Surrogate-model predictions

Pm-3m LuPd(100) on P-6c2 BaTiSi3O9(0001) was studied in ML-estimated r2SCAN+rVV10 (remark: this method failed a lab check: work of separation), where its work of separation equals 2.1 J/m².
Within ML-estimated r2SCAN+rVV10, CdO(100) deposited on Cs2PbCl6(100) is found to have a work of separation of 0.2 J/m².
Within ML-estimated r2SCAN+rVV10, DyH2(111) deposited on GdTaO4(001) (remark: this method failed a lab check: work of separation) is found to have a work of separation of 1.3 J/m².
Nb3Si(110) deposited on Au(110) was studied in ML-estimated r2SCAN+rVV10, where its work of separation equals 3.8 J/m².
Ta6S(001) deposited on TiGe2(010) was studied in ML-estimated r2SCAN+rVV10, where its work of separation equals 4 J/m².
Within ML-estimated r2SCAN+rVV10, Pd(100) deposited on TlF(100) (remark: this method failed a lab check: work of separation) is found to have a work of separation of 1.3 J/m².
FePt(101) deposited on Fe3Si(100) was studied in ML-estimated r2SCAN+rVV10, where its work of separation equals 4.4 J/m².
Within ML-estimated r2SCAN+rVV10, Fd-3m YIr2(110) on Pbca HfO2(010) (remark: this method failed a lab check: work of separation) is found to have a work of separation of 1.9 J/m².
NbRuSb(100) deposited on BeS(110) was studied in ML-estimated r2SCAN+rVV10, where its work of separation equals 0.8 J/m².
Within ML-estimated r2SCAN+rVV10, Pd2B(110) deposited on MgV2O6(10-1) (remark: this method failed a lab check: work of separation) is found to have a work of separation of 0.9 J/m².
Ni3Ge(100) deposited on BaAg5(11-21) was studied in ML-estimated r2SCAN+rVV10, where its work of separation equals 2.8 J/m².
NdSb(100) deposited on SiO2(001) (I-42d) was studied in ML-estimated r2SCAN+rVV10 (remark: this method failed a lab check: work of separation), where its work of separation equals 1.6 J/m².
RbHoO2(0001) deposited on BaZrO3(100) was studied in ML-estimated r2SCAN+rVV10, where its work of separation equals 0.4 J/m².
Within ML-estimated r2SCAN+rVV10, Sr4P2O(001) deposited on SrSe(100) is found to have a work of separation of 0.6 J/m².
the Cd(0001)–rock salt-structured LiF(001) interface was studied in ML-estimated r2SCAN+rVV10 (remark: this method failed a lab check: a work of adhesion's change between two substrates), where its work of separation equals 0.3 J/m².
Within ML-estimated r2SCAN+rVV10, P63/mmc Cr2AlC(0001) on I4122 CdAs2(110) (remark: this method failed a lab check: work of separation) is found to have a work of separation of 3 J/m².
Within ML-estimated r2SCAN+rVV10, rhombohedral GeTe(11-20) deposited on MgCN2(11-20) is found to have a work of separation of 0.6 J/m².
P-3m1 CaZn2As2(10-11) on Pnma BiCuS2(001) was studied in ML-estimated r2SCAN+rVV10, where its work of separation equals 0.6 J/m².
Pmmn Cu3Sn(100) on P42/mnm MgF2(110) was studied in ML-estimated r2SCAN+rVV10 (remark: this method failed a lab check: work of separation), where its work of separation equals 0.4 J/m².
Within ML-estimated r2SCAN+rVV10, Pt(111) on Li-ended LiAlO2(101) (γ-LiAlO2 structure) (remark: this method failed a lab check: a work of adhesion's change between two substrates) is found to have a work of separation of 0.8 J/m².
Gd2BiO2(001) deposited on PrHg(110) was studied in ML-estimated r2SCAN+rVV10, where its work of separation equals 2 J/m².
hexagonal MoTe2(0001) deposited on OsAl2(101) was studied in ML-estimated r2SCAN+rVV10, where its work of separation equals 0.7 J/m².
Within ML-estimated r2SCAN+rVV10, Pnma TiSi(001) on P4/mmm CuAu(101) is found to have a work of separation of 2.8 J/m².
Im-3m Li(111) on P63/mmc Sr(10-11) was studied in ML-estimated r2SCAN+rVV10, where its work of separation equals 0.8 J/m².
I4/mmm SrGa4(103) on Fm-3m Al(110) was studied in ML-estimated r2SCAN+rVV10, where its work of separation equals 1.3 J/m².
Within ML-estimated r2SCAN+rVV10, P4/mbm YB4(100) on P-3m1 SrMg2Sb2(0001) (remark: this method failed a lab check: work of separation) is found to have a work of separation of 1.6 J/m².
Mo2C(010) deposited on KLaTe2(0001) was studied in ML-estimated r2SCAN+rVV10 (remark: this method failed a lab check: work of separation), where its work of separation equals 0.4 J/m².
P43212 ZnP2(001) on Fm-3m KCl(100) was studied in ML-estimated r2SCAN+rVV10, where its work of separation equals 0.2 J/m².
TaMoN(001) deposited on PrOI(001) was studied in ML-estimated r2SCAN+rVV10 (remark: this method failed a lab check: work of separation), where its work of separation equals 0.4 J/m².
Within ML-estimated r2SCAN+rVV10, HfSi2(021) deposited on FeP2(010) (remark: this method failed a lab check: work of separation) is found to have a work of separation of 2.3 J/m².
Within ML-estimated r2SCAN+rVV10, NdTe(100) deposited on SrPd5(0001) is found to have a work of separation of 2.8 J/m².
P4/nmm BaZrN2(001) on C2/m BiSe2(100) was studied in ML-estimated r2SCAN+rVV10, where its work of separation equals 1 J/m².